Surrogate-model predictions

When substitutional Ag on the Hf site and a single Y atom replacing Hf on neighbouring sites in hafnon, HfSiO4 is calculated with ML-HSE06, the binding energy (positive if they attract) (between neutral defects) is 0.5 eV.